orthorhombic Ni3U2Si6 (Pnma, #62) | ML-DFT-r2SCAN | Fermi-level density of states 0.450 per eV per atom